Surrogate-model predictions

Calculations on CoAl(110) bonded to Mo₂C(110) with surrogate r²SCAN+rVV10 (remark: this method has passed no lab check, and failed one on pairs that react) yield an interface separation energy of 3.88 J m-2.
With surrogate r²SCAN+rVV10, we obtain for Ni₃Sn₄(201̄) on a TbPO₄(100) substrate (remark: this method failed a lab check: work of separation) a work of separation per unit area of 0.55 J m-2.